Estimated by a model fitted to DFT

Crystal & Method & Remark & Ideal work of separation [J m⁻²] \\
\hline
cubic Au(100) on top of orthorhombic Hf$_{3}$AlN(010) & ML-predicted r2SCAN+rVV10 & - & 4.3 \\
Cmcm TiSi2(010) on Pna21 MgGeN2(100) & ML-predicted r2SCAN+rVV10 & this method failed a lab check: work of separation & 2.3 \\
tetragonal FePt(001) on top of orthorhombic InPO$_{4}$(010) & ML-predicted r2SCAN+rVV10 & this method failed a lab check: work of separation & 1.6 \\
rhombohedral Pt$_{2}$Te$_{3}$(0001) on top of orthorhombic W$_{2}$C(101) & ML-predicted r2SCAN+rVV10 & - & 2.13 \\
monoclinic MoO$_{2}$(100) on top of tetragonal FePt(100) & ML-predicted r2SCAN+rVV10 & - & 2.26 \\
cubic ScAl$_{3}$(100) on top of tetragonal CdSiAs$_{2}$(110) & ML-predicted r2SCAN+rVV10 & this method failed a lab check: work of separation & 1.47 \\
hexagonal LaZn$_{5}$(10$\bar{1}$0) on top of orthorhombic Ti$_{9}$Se$_{2}$(010) & ML-predicted r2SCAN+rVV10 & - & 2.03 \\
hexagonal Hf$_{5}$Ge$_{3}$(10$\bar{1}$0) on top of cubic ScAs(100) & ML-predicted r2SCAN+rVV10 & - & 2.39 \\
cubic PmPo(100) on top of cubic CdTe(100) & ML-predicted r2SCAN+rVV10 & this method failed a lab check: work of separation & 0.98 \\
cubic NbRh$_{3}$(110) on top of cubic Nb$_{3}$Te(110) & ML-predicted r2SCAN+rVV10 & - & 6.26 \\
C2/m Ta2Te3(20-1) on R-3m CaCN2(01-12) & ML-predicted r2SCAN+rVV10 & this method failed a lab check: work of separation & 0.31 \\
cubic Rh(111) on top of orthorhombic SrSi$_{6}$N$_{8}$(010) & ML-predicted r2SCAN+rVV10 & this method failed a lab check: work of separation & 3.03 \\
cubic Ca(111) on top of cubic NdCd(100) & ML-predicted r2SCAN+rVV10 & - & 1.54 \\
tetragonal MnPt(001) on top of tetragonal Zr$_{2}$Si(211) & ML-predicted r2SCAN+rVV10 & - & 3.58 \\
orthorhombic Bi$_{2}$O$_{2}$S(110) on top of tetragonal PbTiO$_{3}$(100) & ML-predicted r2SCAN+rVV10 & - & 1 \\
P63/mmc LaSeF(10-10) on P63/mmc SrAgP(10-10) & ML-predicted r2SCAN+rVV10 & - & 1.18 \\
cubic YPt$_{3}$(111) on top of orthorhombic Ag$_{2}$SO$_{4}$(001) & ML-predicted r2SCAN+rVV10 & this method failed a lab check: work of separation & 2.1 \\
P-3m1 Pr2O2Se(01-11) on Pm-3m BaSnO3(100) & ML-predicted r2SCAN+rVV10 & - & 1.75 \\
orthorhombic CrB$_{4}$(100) on top of cubic InTe(110) & ML-predicted r2SCAN+rVV10 & - & 2.31 \\
tetragonal BaS$_{3}$(100) on top of orthorhombic Ca$_{2}$GeO$_{4}$(101) & ML-predicted r2SCAN+rVV10 & - & 0.95 \\
hexagonal AlN(11$\bar{2}$0) on top of cubic LaAlO$_{3}$(110) & ML-predicted r2SCAN+rVV10 & - & 2.39 \\
P-3m1 TiSe2(0001) on I4/mmm Na2HgO2(110) & ML-predicted r2SCAN+rVV10 & this method failed a lab check: work of separation & 0.3 \\
P21/m In6S7(100) on Pnma NdGaO3(001) & ML-predicted r2SCAN+rVV10 & - & 0.97 \\
orthorhombic HfSi(001) on top of orthorhombic YF$_{3}$(101) & ML-predicted r2SCAN+rVV10 & this method failed a lab check: work of separation & 0.85 \\
cubic SrF$_{2}$(110) on top of orthorhombic BaTiO$_{3}$(100) & ML-predicted r2SCAN+rVV10 & - & 1.39 \\
P-6m2 MoC(11-20) on I4/mmm K2MgH4(001) & ML-predicted r2SCAN+rVV10 & this method failed a lab check: work of separation & 0.74 \\
cubic SrHg(100) on top of tetragonal V$_{3}$B$_{2}$(100) & ML-predicted r2SCAN+rVV10 & - & 2.27 \\
Fm-3m LaS(100) on F-43m BeTe(100) & ML-predicted r2SCAN+rVV10 & this method failed a lab check: work of separation & 1.27 \\
Pnma CaTiO3(001) on R-3m SrCN2(01-12) & ML-predicted r2SCAN+rVV10 & - & 1.21 \\
tetragonal CuPN$_{2}$(100) on top of tetragonal Rb$_{2}$HgO$_{2}$(110) & ML-predicted r2SCAN+rVV10 & - & 1.09 \\
orthorhombic CrB$_{4}$(101) on top of cubic MgSe(100) & ML-predicted r2SCAN+rVV10 & this method failed a lab check: work of separation & 1.09 \\
cubic TaC(100) on top of hexagonal Ti$_{3}$Al(10$\bar{1}$0) & ML-predicted r2SCAN+rVV10 & - & 3.27 \\